Surrogate-model predictions

## polar orthorhombic HfO2, Sc occupying one Hf site in the first coordination shell of substitutional Be on the Hf site
ML-HSE06 results
remark: shallow levels aren't counted
energy of the 0/-1 transition above the valence band top: 1.08 eV